Estimates for ideal, clean interfaces

Calculations on monoclinic Lu2WO6(101) covered by cubic LaZn(110) with ML-r2SCAN+rVV10 (remark: this method failed a lab check: work of separation) yield a work of separation (WoS) of 1.7 J m⁻².